Surrogate-model predictions for possibly hypothetical materials (not calculations)

Q: What does ML-r2SCAN meta-GGA give for LiAgGePbS$_4$ (space group P3$_2$21)?
A: The elastic constant (C13) is 30 GPa.